Q: What does ML-r2SCAN+rVV10 with HSE06 band edges give for the interface between Cr (110) and GeO2 (101) (rutile structure)?
A: The n-type barrier height is 0.40 eV.

Q: What does ML-r2SCAN give for the (-112) PaTlB3Sb3O16 surface (P1, no. 1)?
A: The VBM depth below vacuum is 7.30 eV.

Task: estimate the ML-r2SCAN with HSE06 band edges result for V on Te's site in Cu2CdSiTe2S2 (Fmm2) (in the growth that favours it most) (remark: further charges may be stable).
Answer: defect formation enthalpy with the Fermi energy at midgap 2.31 eV

Q: What does ML-r2SCAN give for a dilute Y solute in La (P63/mmc)?
A: The solution energy relative to the elemental solute is 0.16 eV.

Task: estimate the ML-r2SCAN result for Mg3Rh4In (R-3m).
Answer: estimated band gap E_g 0.00 eV

Q: What does ML-r2SCAN and r2SCAN+rVV10 give for AgInSSe (Cc, no. 9)?
A: The electronic contribution to the dielectric constant is 7.42.

Q: What does ML-r2SCAN with HSE06 band edges give for the interface between Y2C and Si (110) (remark: this method failed a lab check)?
A: The n-type barrier height is 0.40 eV.

Task: estimate the ML-r2SCAN result for Fe3NiPd12 (I4/mmm).
Answer: ħω_p 5.17 eV

Q: What does ML-HSE06 give for amorphous Al42Zr36La22 oxide (remark: a learned potential made the glass)?
A: The estimated electronic gap counting tail states is 5.15 eV.

Q: What does ML-r2SCAN give for Sc2Al2Ge3 (C2/m, no. 12)?
A: The bulk modulus K is 83 GPa.

Q: What does ML-r2SCAN give for Ba7Zn5O12 (P4/mmm, no. 123)?
A: The modulus of elasticity in shear is 37.8 GPa.

Task: estimate the ML-r2SCAN result for the interface between Ir2Si and diamond (110).
Answer: γ_int 3.86 J/m²

Q: What does ML-r2SCAN with hybrid band edges give for a film of a-Ga2Hf2O7 on Ga2AsP (remark: a learned potential made the glass; this method failed a lab check)?
A: The CBO (Ga2Hf2O7 relative to Ga2AsP) is 0.84 eV.

Task: estimate the ML-r2SCAN+rVV10 result for the (10-10) MgIn2Se4 surface (P3m1, no. 156).
Answer: VBM depth below vacuum 5.58 eV

Task: estimate the ML-HSE06 on a learned potential's paths result for migration of the strontium interstitial in SrO (P63mc, no. 186) (ion charge: 2, path: the easiest).
Answer: E_m 0.50 eV

Q: What does ML-r2SCAN+rVV10 give for the interface between Ag (111) and B-terminated MgB2 (10−14) (aluminium diboride type) (remark: this method failed a lab check)?
A: The interfacial cleavage energy is 1.77 J/m².